crystal	symmetry	method	B<sub>0</sub> [GPa]
NaBi<sub>2</sub>	Fd-3m, cubic	ML-r2SCAN+rVV10	38
Li<sub>8</sub>Ti<sub>3</sub>Si<sub>6</sub>F<sub>6</sub>	I4/mmm, tetragonal	ML-DFT-r2SCAN	87
Sr<sub>2</sub>PdCu<sub>2</sub>	C2/m, monoclinic	ML-DFT-r2SCAN	43
Ce<sub>9</sub>Zr<sub>9</sub>Ta<sub>14</sub>N<sub>48</sub>	R-3, rhombohedral	ML-DFT-r2SCAN	227
Y<sub>2</sub>Hf<sub>3</sub>PaTc<sub>6</sub>	Fm-3m, cubic	ML-DFT-r2SCAN	166
Lu<sub>2</sub>MgSiC	Cmcm, orthorhombic	ML-DFT-r2SCAN	92
AgHf<sub>12</sub>Ru<sub>10</sub>Tl<sub>4</sub>	P4/mmm, tetragonal	ML-DFT-r2SCAN	118
Hf<sub>2</sub>Pd<sub>3</sub>Sb	P6<sub>3</sub>/m, hexagonal	ML-DFT-r2SCAN	149
C<sub>2</sub>H<sub>2</sub>N<sub>4</sub>O<sub>12</sub>	P2<sub>1</sub>/c, monoclinic	ML-DFT-r2SCAN	11
CaBe2CoO4	P63/mmc	ML-r2SCAN+U	165
La<sub>2</sub>YRh<sub>3</sub>Au<sub>6</sub>	P4/mmm, tetragonal	ML-DFT-r2SCAN	122
half-Heusler TiPdGe	-	ML-DFT-r2SCAN	148